Q: What does ML-r2SCAN meta-GGA give for V4RuAu2 (I4/mmm)?
A: The plasma frequency is 3.10 eV.